Estimates from a network trained on simulations for real and hypothetical materials (not first-principles results)

Within ML-r²SCAN, the neutral Sc vacancy (V_Sc) in orthorhombic Sc3CuGa2 [Cmcm] (μ_Sc at the Sc-rich limit) is found to have an E_form of 2.22 eV.

The neutral S vacancy (V_S) in rhombohedral ordered CdTe0.75S0.25 [R3m] (μ_S at the S-rich limit) was studied in ML-r²SCAN, where its E_form equals 2.79 eV.

The neutral O vacancy (V_O) in tetragonal Ba6Mg5Nb5Fe4O30 [I-4m2] (μ_O at the O-rich limit) was studied in ML-r²SCAN, where its E_form equals 1.41 eV.

Within ML-r²SCAN, the neutral Gd vacancy (V_Gd) in rhombohedral GdNpN3 [R-3c] (μ_Gd at the Gd-rich limit) is found to have an E_form of 8.59 eV.

The neutral O vacancy (V_O) in orthorhombic GdCuO3 [Pnma] (μ_O at the O-rich limit) was studied in ML-r²SCAN, where its E_form equals 1.79 eV.

Within ML-r²SCAN, the neutral Zr vacancy (V_Zr) in tetragonal Mg2ZrRh3 [P4/mmm] (μ_Zr at the Zr-rich limit) is found to have an E_form of 4.50 eV.

Within ML-r²SCAN, the neutral O vacancy (V_O) in orthorhombic BiAlO3 [Pcca] (μ_O at the O-rich limit) is found to have an E_form of 4.60 eV.

A neutral S vacancy in CrV3S6 [P6322] (S-rich) was studied in ML-r²SCAN, where its E_form equals 3.07 eV.

The neutral Ga vacancy (V_Ga) in tetragonal MgNb2Ga4 [I4/mmm] (μ_Ga at the Ga-rich limit) was studied in ML-r²SCAN, where its E_form equals 1.96 eV.

A neutral S vacancy in RbY2AsS2 [P-3m1] (S-rich) was studied in ML-r²SCAN, where its E_form equals 4.89 eV.

The neutral In vacancy (V_In) in monoclinic Hf4Nb2Pt6In4SnP [C2] (μ_In at the In-rich limit) was studied in ML-r²SCAN, where its E_form equals 3.20 eV.

The neutral N vacancy (V_N) in monoclinic Sc3AuN [C2/c] (μ_N at the N-rich limit) was studied in ML-r²SCAN, where its E_form equals 4.64 eV.

Within ML-r²SCAN, a neutral La vacancy in La2O3 [R-3c] (La-rich) is found to have an E_form of 12.43 eV.

A neutral N vacancy in EuGeN [Cmcm] (N-rich) was studied in ML-r²SCAN, where its E_form equals 1.49 eV.

A neutral Lu vacancy in LuHfN2 [P4/mmm] (Lu-rich) was studied in ML-r²SCAN, where its E_form equals 2.92 eV.

The neutral In vacancy (V_In) in tetragonal YIn2As2 [P4/nmm] (μ_In at the In-rich limit) was studied in ML-r²SCAN, where its E_form equals -0.39 eV.

The neutral Se vacancy (V_Se) in tetragonal BaAu2SnSe4 [P422] (μ_Se at the Se-rich limit) was studied in ML-r²SCAN, where its E_form equals 1.56 eV.

Within ML-r²SCAN, the neutral O vacancy (V_O) in tetragonal Ba3H12C6O7 [I41/amd] (μ_O at the O-rich limit) is found to have an E_form of 4.11 eV.

Within ML-r2SCAN+rVV10, a neutral Sb vacancy in Tl12Sb3Te12As [P-1] (Sb-rich) is found to have an E_form of 1.33 eV.

The neutral Ge vacancy (V_Ge) in orthorhombic Ba4MnGeO8 [Cmmm] (μ_Ge at the Ge-rich limit) was studied in ML-r2SCAN+U, where its E_form equals 8.35 eV.

The neutral Ag vacancy (V_Ag) in orthorhombic Ag2SrSnSe4 [Pmn21] (μ_Ag at the Ag-rich limit) was studied in ML-r2SCAN+rVV10, where its E_form equals 0.44 eV.

The neutral O vacancy (V_O) in rhombohedral BiCd2PaO6 [R3] (μ_O at the O-rich limit) was studied in ML-r2SCAN+rVV10, where its E_form equals 4.18 eV.

The neutral S vacancy (V_S) in monoclinic Ca2YAg5S6 [C2/m] (μ_S at the S-rich limit) was studied in ML-r2SCAN+rVV10, where its E_form equals 2.09 eV.

The neutral N vacancy (V_N) in monoclinic C2H6Ag2N12 [C2/c] (μ_N at the N-rich limit) was studied in ML-r²SCAN, where its E_form equals 0.28 eV.

Within ML-r2SCAN+rVV10, the neutral As vacancy (V_As) in tetragonal ordered InAs0.5P0.5 [I-42d] (μ_As at the As-rich limit) is found to have an E_form of 2.93 eV.

The neutral La vacancy (V_La) in orthorhombic LaAuIr [Pnma] (μ_La at the La-rich limit) was studied in ML-r²SCAN, where its E_form equals 4.10 eV.

A neutral O vacancy in Ba7MgMn4Fe4O24 [Cm] (O-rich) was studied in ML-r²SCAN, where its E_form equals 0.24 eV.

Within ML-r²SCAN, the neutral Cs vacancy (V_Cs) in monoclinic CsCu3S2 [C2/m] (μ_Cs at the Cs-rich limit) is found to have an E_form of 2.06 eV.

A neutral Si vacancy in GeSi7N8 [R3m] (Si-rich) was studied in ML-r²SCAN, where its E_form equals 4.45 eV.

A neutral O vacancy in BaLiTi2Nb3O13 [P-1] (O-rich) was studied in ML-r²SCAN, where its E_form equals 5.29 eV.

The neutral Na vacancy (V_Na) in trigonal NaZr8TaC8Sb2 [P3m1] (μ_Na at the Na-rich limit) was studied in ML-r²SCAN, where its E_form equals 0.27 eV.

Within ML-r2SCAN+U, a neutral O vacancy in BiTiTaO6 [P1] (O-rich) is found to have an E_form of 4.49 eV.